About these data: all values are estimated by a machine-learned model of the named method and are neither calculated nor measured. Some random noise has been added.

Here the complex binding energy for neutral defects (> 0 is attractive) for an interstitial Ru atom neighboring a vacancy on the Ga sublattice (Ru_i–V_Ga) in gallium nitride is given by ML-estimated HSE06 as 8.5 eV.
Going by ML-estimated r²SCAN+rVV10, the relaxed interfacial work of separation for the Nb(110)/Zr-terminated CaZrO3(010) boundary decorated with boron at 10.1 atoms per nm² (remark: this method failed a lab check: a work of adhesion's change between two substrates) should be about 1.9 J/m².
The ML-estimated HSE06 number for the Eb for neutral pair from neutral constituents (> 0 is attractive) of Te on Ge's site next to interstitial Ni in diamond-cubic Ge (Fd-3m) is 0.49 eV.
The ML-estimated HSE06 data give the E_b (neutral pair from neutral constituents, isolated defects minus complex) for a vacancy of Ge next to Ti on Ge's site in rutile GeO2 (P42/mnm) as about 0.3 eV.
